Estimates, from a fitted model

# ML-estimated coefficient of thermal conductivity [W/(m K)]; ML-estimated average volume per atom [Å³/atom]; ML-estimated shear modulus [GPa]
NiWO3: 6.9 10.21 80
Mg3WO5Br2: 1.85 17.58 23
ScPS$_3$: 3.21 21.9 18
BaAg$_2$PbS$_4$: 0.55 25.4 16
cubic CdH$_2$ (space group Fm$\bar{3}$m): 3.79 12.05 15
cubic Ga$_{0.9}$In$_{0.1}$P (space group F$\bar{4}$3m): 25.3 20.8 51
MgGeP$_2$: 21.5 21.9 33
CsIn$_{0.08}$Ga$_{0.92}$S$_2$: 1.13 29.8 11
cubic Sn$_2$Sb$_2$Se$_5$ (space group Fm$\bar{3}$m): 0.61 27.2 19
LaLiSeO: 3.43 18.88 37
CuCr$_{1.02}$Sn$_{0.98}$S$_4$: 1.29 18.78 35
ZnAgSb: 18.9 20.9 19
Rb2NaBiI6 (space group Fm-3m): 0.298 44.1 6.9
trigonal ZrCd$_2$Sb$_2$ (space group P$\bar{3}$m1): 2.56 26.4 26
La$_{0.01}$Ba$_{1.99}$Sb$_2$O$_7$: 2.55 14.78 67
K2LiInS3O12: 1.45 13.82 19
rhombohedral ErAlSe$_3$ (space group R$\bar{3}$c): 1.20 25.0 26
Fe$_{0.97}$Co$_{0.03}$Se: 4.04 19.11 20
La2PrClO4: 2.32 17.99 42
orthorhombic CuEr2O5Sr (space group Pnma, No. 62): 2.35 12.96 69
RbTe6Se8Br3: 0.57 31.1 9
KY(SO$_4$)$_2$: 2.47 13.39 25
Y$_{0.8}$Tb$_{1.2}$Ir$_2$S$_7$: 3.60 18.99 49
MnCoN3 (space group R3c): 11.8 10.38 62